Tl–CdSe (10-10) interface / ML-r2SCAN / interface energy 0.11 J/m²
KLaTe2 (0001)/ilmenite-type CaSnO3 (0001) junction / ML-r2SCAN+rVV10 (remark: this method failed a lab check) / work of separation 0.82 J/m²
Ti3Tc3Co in Cmcm / ML-r2SCAN / bulk modulus 208 GPa
Ta0.66Si0.27Zr0.07O2.33 glass / ML-r2SCAN+rVV10 (remark: a learned potential made the glass) / Young's modulus 83 GPa
Y3Rh7P4 in C2/m / ML-r2SCAN / energy of formation -1.16 eV per atom
R-3m PtCoO2(0001) on R-3m RbErS2(0001) / ML-r2SCAN+rVV10 with HSE06 band edges (remark: this method failed a lab check; 4f levels left out) / electron barrier 3.01 eV
GaAl2As3 in Cm, temp. 300 K / ML-r2SCAN / isotopically pure lattice thermal conductivity 40 W/(m K)
CaGaCo in C2/m / ML-r2SCAN / energy of formation -0.24 eV per atom
Ba5SnTe6 in C2/m, substitutional nitrogen on the tellurium site / ML-HSE06 (remark: further charges may be stable) / transition level above valence band (0/-1) 0.80 eV
Zn2Si2As3P in C2, substitutional lithium on the zinc site / ML-r2SCAN with HSE06 band edges (remark: further charges may be stable) / transition level above valence band (0/-1) 0.02 eV
Ba4YTaTiO12 in Pna21 / ML-r2SCAN / bulk modulus 109 GPa
In (101) bonded to calcite-type MgCO3 (10−14) / ML-r2SCAN+rVV10 with HSE06 band edges / electron barrier 2.35 eV
Mg2GeO4 in P-3m1, substitutional selenium on the oxygen site / ML-r2SCAN with HSE06 band edges (remark: further charges may be stable) / transition level above valence band (0/-1) 5.34 eV
amorphous Si58Nb34Ti5Zr3 oxide / ML-r2SCAN+rVV10 (remark: a learned potential made the glass) / density 3.03 g/cm³
Sr2Mg3F10 in C2/m, Li on Mg's site / ML-DD-RSH-CAM (remark: further charges may be stable) / transition level above valence band (+1/0) 2.16 eV
PdCu3–diamond (110) interface / ML-r2SCAN with HSE06 band edges (remark: this method failed a lab check) / electron barrier 4.09 eV
amorphous Si60Sc31Y9 oxide / ML-r2SCAN (remark: a learned potential made the glass) / formation energy -3.21 eV/atom
PtAl (100) on cubic C (110) / ML-r2SCAN+rVV10 with HSE06 band edges (remark: this method failed a lab check) / electron barrier 4.22 eV
PoF4 in I41/amd / ML-r2SCAN (remark: without LO-TO splitting) / top optical phonon 499 cm⁻¹
ZnCo2Pt8 in C2/m / ML-r2SCAN / energy of formation -0.17 eV per atom
Cu6Zn3Sn3Se4S8 in Cm, substitutional magnesium on the copper site / ML-HSE06 (remark: further charges may be stable) / transition level above valence band (+1/0) 0.92 eV
bilayer LaTe2S / ML-r2SCAN+rVV10 (remark: this method failed a lab check) / work of separation 0.381 J/m²
Ta in Im-3m, dilute Si solute / ML-r2SCAN / heat of solution from its element -0.68 eV
KZn7CdO2(SeO3)2Cl9 in C2/m / ML-HSE06 / predicted band gap 4.95 eV
Hf10Zr4Fe5Cu15Pd6 in C2 / ML-r2SCAN / plasma frequency 2.18 eV
Sr2MgCdAs2Se in P-1 / ML-r2SCAN+D4 / predicted band gap 1.60 eV
Cu2AlBS4 in I-4, Mg on Cu's site, in the growth that favours it most / ML-r2SCAN with HSE06 band edges (remark: further charges may be stable) / formation energy with Fermi level in mid gap 1.46 eV
Ta4Mn3Nb2Pd9O27 in P-3m1 / ML-r2SCAN+U / mean electron mass 1.41 electron masses
HgFe(OCN)4 in I-4 / ML-HSE06 / predicted band gap 2.84 eV
Mg3Zn3S4O2 in Cmc21 / ML-r2SCAN / hole mass 1.40 m_e
CaGeOSe2 in P212121 / ML-r2SCAN / hole mass 1.38 m_e
BaSe (100)/LaLuO3 (100) junction / ML-r2SCAN+rVV10 (remark: this method failed a lab check) / work of separation 0.72 J/m²